Estimated by a model fitted to DFT

Formula	Space group	System	Theory	Result
2H-WSe2	P63/mmc	interstitial Co with Na at an interstitial site as its nearest neighbour	ML-predicted HSE06	binding energy (positive if they attract) (Co_i(+1) + Na_i(+1) → Co_i–Na_i(+2)) -0.35 eV
bixbyite In2O3	-	complex of substitutional Mg on the In sublattice and a Cu atom at an interstitial site	ML-HSE06	charge-conserving binding energy for Mg_In(0) + Cu_i(+2) → Mg_In–Cu_i(+2) 1.3 eV
diamond	-	Sn at a C site next to a Be_i interstitial	ML-HSE06	binding energy (Fermi level at mid-gap) 0.14 eV
α-quartz GeO2	P3121	N on O's site next to interstitial Ni	estimated HSE06	fixed-charge binding energy (q = +2) 0.67 eV
θ-Al2O3	C2/m	F_i defect as a nearest neighbour of a single As atom replacing Al	ML-predicted HSE06	reaction energy gain for As_Al(+2) + F_i(0) → As_Al–F_i(+2) -0.03 eV
Cu2O	Pn-3m	complex of a Mg_Cu substitution and a lithium atom at an interstitial site	estimated HSE06	binding energy of the 0 complex 0.72 eV
zinc-blende GaAs	F-43m	As in place of one Ga atom next to I on the As site	ML-HSE06	pair binding energy (As_Ga(0) + I_As(+2) → As_Ga–I_As(+2)) 0.73 eV
zinc-blende BAs	-	In_B-Na_i complex	ML-estimated HSE06	binding energy for all-neutral constituents 0.24 eV